{"compound": "Sr3MgTe4", "space_group": "Pnma", "method": "ML-HSE06 with spin-orbit coupling", "predicted band gap [eV]": 2.3}
{"compound": "Sr2GaTeSe5", "space_group": "Cmc21", "method": "ML-HSE06", "predicted band gap [eV]": 0.0}
{"compound": "Sr3LaN3", "space_group": "P63/m", "method": "ML-HSE06", "predicted band gap [eV]": 1.1}
{"compound": "Si7H3C7Cl2F2", "space_group": "R-3m", "method": "ML-HSE06", "predicted band gap [eV]": 3.5}
{"compound": "Ra2TiRe2O11", "space_group": "P63/mmc", "method": "ML-DD-r2SCANH with spin-orbit coupling", "predicted band gap [eV]": 4.6}
{"compound": "CuInP2Se6", "space_group": "C2/m", "method": "ML-HSE06", "predicted band gap [eV]": 1.5}
{"compound": "SrSn2O5", "space_group": "Pbam", "method": "ML-HSE06", "predicted band gap [eV]": 3.7}
{"compound": "Ca3PdIrO6", "space_group": "C2/c", "method": "ML-HSE06", "predicted band gap [eV]": 1.5}
{"compound": "NaCu2NbSe4", "space_group": "P-42m", "method": "ML-HSE06", "predicted band gap [eV]": 2.3}
{"compound": "U2CoSiNiP", "space_group": "P-3m1", "method": "ML-HSE06", "predicted band gap [eV]": 0.0}
{"compound": "Ba3YMo2O9", "space_group": "C2/m", "method": "ML-HSE06", "predicted band gap [eV]": 0.9}
{"compound": "Sr2CaPd4O8", "space_group": "Cmmm", "method": "ML-HSE06", "predicted band gap [eV]": 0.0}
{"compound": "Ru2I5Br", "space_group": "Amm2", "method": "ML-HSE06", "predicted band gap [eV]": 0.7}
{"compound": "Fr2K3Sr2Ta2O8F3", "space_group": "P-1", "method": "ML-DD-RSH-CAM with spin-orbit coupling", "predicted band gap [eV]": 7.5}
{"compound": "CaSiV2O8", "space_group": "C2/c", "method": "ML-HSE06", "predicted band gap [eV]": 4.4}
{"compound": "CdBe2Si3N6", "space_group": "Pm", "method": "ML-DD-RSH-CAM with spin-orbit coupling", "predicted band gap [eV]": 5.4}
{"compound": "Y21Pt4SeO15", "space_group": "I-4m2", "method": "ML-HSE06", "predicted band gap [eV]": 0.0}
{"compound": "Be2Zn2Sb3Te", "space_group": "Cm", "method": "ML-HSE06", "predicted band gap [eV]": 0.0}
{"compound": "Sn2BAs", "space_group": "I-42d", "method": "ML-evGW0", "predicted band gap [eV]": 0.5}
{"compound": "AgBeVO4", "space_group": "I-4", "method": "ML-HSE06", "predicted band gap [eV]": 3.8}
{"compound": "Rb3Ba3Nb2SbO12", "space_group": "P21", "method": "ML-HSE06", "predicted band gap [eV]": 4.4}
{"compound": "MgP2", "space_group": "C2221", "method": "ML-HSEsol", "predicted band gap [eV]": 1.7}
{"compound": "Mg2HfO4", "space_group": "P-1", "method": "ML-G0W0 with spin-orbit coupling", "predicted band gap [eV]": 6.7}
{"compound": "Zr2MnNb2AsS8", "space_group": "C2/m", "method": "ML-HSE06", "predicted band gap [eV]": 0.0}